Formula & Symmetry & Method & ε_2^inter(5 eV) \\
\hline
orthorhombic AlPtTi2 & Pmm2 & ML-DFT (r2SCAN) & 10.2 \\